{"compound": "triclinic Te₁₂H₁₀Cl₂N₂O₄Pd", "space_group": "P1̄", "method": "ML-r2SCAN+rVV10", "∂Eg/∂p [meV/GPa]": -77}
{"compound": "SrAl2As2", "space_group": "P2/m", "method": "ML-r2SCAN", "∂Eg/∂p [meV/GPa]": -14}
{"compound": "Cs2NaInCl6", "space_group": "R-3m", "method": "ML-r2SCAN+rVV10", "∂Eg/∂p [meV/GPa]": 60}
{"compound": "monoclinic NaMgNiF₆", "space_group": "C2/c", "method": "ML-r2SCAN+U", "∂Eg/∂p [meV/GPa]": -13}
{"compound": "monoclinic CuMgF₄", "space_group": "P2₁/c", "method": "ML-r2SCAN+U", "∂Eg/∂p [meV/GPa]": -13}
{"compound": "rhombohedral KTbSe₂", "space_group": "R3̄m", "method": "ML-r2SCAN+rVV10", "remark": "4f levels left out", "∂Eg/∂p [meV/GPa]": -59}
{"compound": "monoclinic TiHg₆F₁₆", "space_group": "C2/c", "method": "ML-r2SCAN+rVV10", "∂Eg/∂p [meV/GPa]": -7}
{"compound": "triclinic HgZn₄N₂H₄Cl₂", "space_group": "P1̄", "method": "ML-r2SCAN+rVV10", "∂Eg/∂p [meV/GPa]": 20}